amorphous Ta65Bi32Mo3 oxide was studied in ML-r2SCAN+rVV10 (remark: a learned potential made the glass), where its formation energy equals -2.6 eV/atom.
Within ML-r²SCAN, tetragonal VRh5Ga4 (P4/mmm, #123) (remark: without LO-TO splitting) is found to have a highest optical phonon frequency at Γ of 270 1/cm.
tetragonal SrIrCuGe2 (I-4m2, #119) was studied in ML-r2SCAN, quasi-harmonic to first order, where its αV/3 at 300 K (r2SCAN) equals 14 10⁻⁶/K.
Within ML-r²SCAN, orthorhombic Mg6IrBi2 (Immm, #71) is found to have a shear modulus of 18 GPa.